Learned estimates of DFT results for materials that may not exist (not first-principles results):

Task: estimate the ML-r2SCAN result for Sc4Pd2CuZn in R-3m.
Answer: bulk modulus 105 GPa